Machine-learning estimates, not calculations

When a complex of La replacing a Hf atom and a Be interstitial in monoclinic HfO2 [P21/c] is calculated with ML-predicted HSE06, the binding energy, neutral complex from neutral partners is 3.59 eV. When Ga on the C sublattice with Ba substituting for Si as its nearest neighbour in 4H-SiC is calculated with surrogate HSE06, the complex binding energy, Ba_Si(0) + Ga_C(0) → Ba_Si–Ga_C(0) is 1.86 eV.